Compound & Space group & Functional & Ideal solar conversion efficiency of a 0.5 micron thick PV cell without phonon-assisted absorption [%] \\
\hline
PbGeClF3 & P213 & ML-r²SCAN+rVV10 shifted to the HSE06 gap & 0 \\
monoclinic SmK₂P₂S₇ & C2 & ML-r²SCAN+rVV10 shifted to the HSE06 gap & 1 \\
monoclinic C₃H₇N₂O₄PS & P2₁/c & ML-r²SCAN+rVV10 shifted to the HSE06 gap & 0 \\
rhombohedral RuNaO₃ & R-3 & ML-r²SCAN shifted to the HSE06 gap & 12 \\